We used a machine-learned model to estimate what the named method would give for every value below; these are not calculations or measurements. Some random noise has been added.

For the segregation energy (final minus initial energy as the dopant leaves the semiconductor interior for the best interface site) of an interface between Gd5Si3 (relaxed from COD 1533596) and Ge(111) containing a single Mo interstitial (remark: an idealized interface), estimated r2SCAN yields about -4.85 eV.
Estimated r2SCAN+rVV10 puts the relaxed work of separation (cost per unit area of detaching the film, with the impurity on the more favourable face) for the interface between Cu(111) and rock salt-type ZrN(110) containing N at an areal density of 10.1 nm^-2 (remark: this method has passed no lab check, and failed one on pairs that react) at 3.2 J/m².
If you need the work of separation (relaxed, with the impurity staying on whichever surface gives the lower energy) for Bi(0001)/Ta-ended 211 MAX-type Ta2AlC(0001) with O at 8.2 atoms per nm² between film and substrate (remark: this method has passed no lab check, and failed one on pairs that react), estimated r2SCAN+rVV10 gives 0.5 J/m².
The estimated r2SCAN data give the interface segregation energy (lowest-energy interface site minus semiconductor bulk site) for Zn occupying one Si site at the buried interface of Mo-covered SiGe(110) (remark: an idealized interface) as about -0.9 eV.
Density functional theory with estimated r2SCAN puts the energy of segregation (dopant at the optimal interface site minus dopant in the semiconductor) for a substitutional Te atom at the interface between CaSi and Si(110) (remark: an idealized interface) at about -2.4 eV.
With the estimated HSE06 functional, the pair binding energy (neutral charge states, negative if unbound) for a defect pair in α-quartz SiO2 with the Sc interstitial next to Hf at an interstitial site works out to about 0.3 eV.
Result for an interface holding Mg at 7.1 atoms per nm² between Mg(0001) and ζ-Fe2N-type Mo2C(111) (remark: this method has passed no lab check, and failed one on pairs that react), estimated r2SCAN+rVV10 level, work of adhesion (energy per area to part the interface into relaxed surfaces, leaving the impurity where the energy is lower): 1.9 J/m2.
The short answer is that the estimated HSE06 pair stabilization energy (energy saved by combining two neutral defects into a neutral complex) for interstitial Cr next to Ge on the Si sublattice in Si (Fd-3m) is about 0.1 eV.
Estimated separation energy per unit area (after relaxation, impurity kept on the side that minimizes the energy) for a layer of Al(111) on a substrate of CrB-type VB(101) with H impurities at 8.1e14 cm⁻² sandwiched between them (remark: this method has passed no lab check, and failed one on pairs that react) (estimated r2SCAN+rVV10): 1.5 J/m².
